Values estimated by a neural network:

When Cl in hcp Co at 650 K is calculated with ML-DFT-r2SCAN, the Gibbs free energy of grain boundary segregation is -1.1 eV. We ran ML-DFT-r2SCAN on Ge in the Cu matrix (T = 900 K) and found that its Gibbs free energy of grain boundary segregation is -0.4 eV. When As in the Rh matrix (T = 550 K) is calculated with ML-DFT-r2SCAN, the Gibbs free energy of grain boundary segregation is -0.9 eV. When Hf in the Co matrix (T = 750 K) is calculated with ML-DFT-r2SCAN, the Gibbs free energy of grain boundary segregation is -0.8 eV.